Estimates, from a fitted model

# ML-estimated direct gap [electron volts]; ML-estimated average volume per atom [Å³]; ML-estimated incompressibility [GPa]; ML-estimated thermal conductivity [W/(m K)]; ML-estimated forbidden gap [eV]
Na1 Se2 Y1 is 3.78, 25, 40.9, 3.12, 3.23
Ba1 O3 P1 is 6.60, 16.6, 57, 2.62, 6.63
Si0.046Ge0.945Sn0.0087Sb0.0003 (Fd-3m) is 0.89, 23, 73, 12.5, 0.71
As1 Ca1 Cs1 S4 is 3.08, 28, 20.4, 1.12, 2.79
Nd2 S4 Zn1 (I-43d) is 2.52, 22, 72, 1.60, 2.61
VCu4S4 is 1.56, 17.5, 68, 1.80, 1.26
Si2 Zn1 is 1.36, 18.1, 80, 15.6, 0.86
Cs1 Eu1 P1 is 1.03, 36, 21.1, 1.13, 0.81
K1 P1 Sn1 is 1.28, 29, 33.2, 2.49, 1.06
RbPb2Cl5 (P21/c) is 4.94, 29, 19.1, 0.470, 4.31
K2B2Pd is 1.71, 23, 32.0, 7.7, 1.67
Al0.06Ga1.94O3 is 5.21, 10.4, 186, 8.9, 5.03
Ag1 Dy2 Rb1 S4 is 2.54, 24, 57, 1.35, 2.29
Ag2S0.86Se0.14 is 1.23, 19.3, 61, 0.269, 0.93
B0.3O0.7 is 5.74, 12.4, 16.0, 6.6, 5.15
Nd0.22Sc1.78O3 (C2/m) is 5.93, 11.9, 185, 4.54, 5.67
C4 Co4 Si1 is 0.67, 9.2, 224, 10.1, 0.56
Ge2 Li7 O8 Rb1 is 6.17, 11.2, 65, 2.32, 5.75
Ba1 Si3 Te3 is 1.44, 31, 26.0, 1.18, 1.50
S3 Sr1 is 2.52, 23, 41.6, 1.80, 2.48
Cu6 Ga10 S23 Te2 is 2.17, 21, 52, 1.99, 1.92
As1 Ge1 Na1 is 1.08, 24, 38.1, 2.78, 0.89
Ba1 Cs1 S4 Ta1 (Pnma) is 3.08, 31, 20.3, 0.77, 3.01
Zn0.04Ni0.96WO4 is 3.04, 10.7, 175, 4.15, 2.99
Bi3 Br3 O5 Zn2 is 3.54, 19.0, 53, 0.98, 2.82
Mg3 O4 Ta1 is 2.32, 9.8, 176, 13.0, 2.16
Ni0.75Cr0.25WO4 is 2.79, 10.8, 165, 3.35, 2.76
N1 Sb1 Zn3 is 0.76, 16.3, 84, 3.28, 0.54
ZrPCl (R-3m) is 1.95, 23, 33.1, 5.5, 1.42
O4 Sb1 Sm1 is 4.65, 13.2, 157, 5.2, 4.13
ZnS0.5Te0.5 is 2.57, 24, 67, 5.2, 2.54
B0.94Tl0.06N is 4.78, 9.4, 135, 27.5, 4.29